A fitted model's guesses:

| compound | symmetry | system | method | remark | result |
|---|---|---|---|---|---|
| SbInO4 | P-421m | (110) surface | ML-r²SCAN | - | surface energy σ 1.28 J/m² |
| K2PrSbS4 | P-1 | interstitial S | ML-r2SCAN+rVV10 with HSE06 band edges | further charges may be stable; 4f levels left out | E(0/+1) - E_VBM 0.40 eV |
| Fe impurity in Ru at T = 600 K | - | - | ML-r²SCAN | - | ΔG_seg (bulk → GB) -0.28 eV |
| Y₂Zn₃Al | Fmmm | - | ML-r²SCAN | - | ρ(300 K) 34.0 μΩ cm |
| amorphous Sb24Se73S3 | - | - | ML-r²SCAN | a learned potential made the glass | static dielectric constant 19.2 |
| Mg₅Sc₁₁PaN₁₆ | Pnnn | - | ML-r²SCAN | - | bulk modulus 189 GPa |
| C₉H₇N₇ | Pc | - | ML-r2SCAN+rVV10 | - | hole eff. mass 8.2 m₀ |
| Mg₂Cd₃SnPS₇ | C2/c | - | ML-r²SCAN | - | electronic dielectric permittivity ε_el (r2SCAN meta-GGA) 7.11 |